Estimated by a model fitted to DFT

We ran ML-estimated r2SCAN+rVV10 on Cmcm CaAg(010) on I4/m Ga2Te5(100) (remark: this method failed a lab check: work of separation) and found that its work of separation is 1.51 J/m².
We ran ML-estimated r2SCAN+rVV10 on cubic iron rhodium (110)/titanium disilicide (001) [Fddd] and found that its work of separation is 3.72 J/m².
When Pm-3m MgAg(110) on Pnma Sb2Se3(100) is calculated with ML-estimated r2SCAN+rVV10 (remark: this method failed a lab check: work of separation), the work of separation is 0.95 J/m².
We ran ML-estimated r2SCAN+rVV10 on Pm-3m TbHg(110) on Cmcm NbB(010) and found that its work of separation is 3.23 J/m².
We ran ML-estimated r2SCAN+rVV10 on trigonal titanium ditelluride (0001)/cubic rhodium(110) and found that its work of separation is 1.86 J/m².
When palladium(001) on B-terminated tantalum diboride (0001) is calculated with ML-estimated r2SCAN+rVV10 (remark: this method has passed no lab check, and failed one on pairs that react), the work of separation is 4.03 J/m².
We ran ML-estimated r2SCAN+rVV10 on cubic zinc sulfide (111)A/cubic lithium selenide (111) and found that its work of separation is 0.56 J/m².
We ran ML-estimated r2SCAN+rVV10 on P-3m1 Ta2C(0001) on P6/mmm YCo5(11-21) and found that its work of separation is 4.8 J/m².
We ran ML-estimated r2SCAN+rVV10 on hexagonal zinc(0001)/hexagonal cadmium selenide (0001)B (remark: this method failed a lab check: work of separation) and found that its work of separation is 0.79 J/m².
When rhombohedral barium hexafluorotitanate (11-20)/cubic ruthenium monosilicide (100) is calculated with ML-estimated r2SCAN+rVV10, the work of separation is 0.49 J/m².
When Pnma SrCaSn(100) on Pnma Sr2Si(100) is calculated with ML-estimated r2SCAN+rVV10, the work of separation is 1.47 J/m².
When cubic LaRh2(110)/orthorhombic tetraindium tritelluride (010) is calculated with ML-estimated r2SCAN+rVV10 (remark: this method failed a lab check: work of separation), the work of separation is 1.41 J/m².
We ran ML-estimated r2SCAN+rVV10 on cubic AuZn(110)/cubic scandium dodecaboride (110) and found that its work of separation is 2.52 J/m².
When orthorhombic ditungsten carbide (010)/cubic LaZn(110) is calculated with ML-estimated r2SCAN+rVV10, the work of separation is 3.64 J/m².
When hexagonal LaGa2(0001)/orthorhombic trinickel boride (010) is calculated with ML-estimated r2SCAN+rVV10, the work of separation is 3.82 J/m².
When Im-3m Li(110) on Pmmn Cu3Ge(100) is calculated with ML-estimated r2SCAN+rVV10, the work of separation is 1.91 J/m².